Estimates for ideal, clean interfaces

Formula  Theory  Remark  Result
P-3m1 Sb2Te(0001) on Pnma LaBO3(011)  ML-r2SCAN+rVV10  this method failed a lab check: work of separation  work of interfacial separation 0.3 J m-2
monoclinic Pt₃Si(111̄)/Cu3Au-type HfIr₃(110)  ML-r2SCAN+rVV10  -  work of interfacial separation 4.4 J m-2
iron(110)/MgB-ended aluminium diboride-type magnesium diboride (101̄4)  ML-r2SCAN+rVV10  this method has passed no lab check, and failed one on pairs that react  work of separation (WoS) 3.4 J m-2
tetragonal TiAlN₂(001) [rock salt (100)]/cubic SrHg(111)  ML-r2SCAN+rVV10  -  work of interfacial separation 1.2 J m-2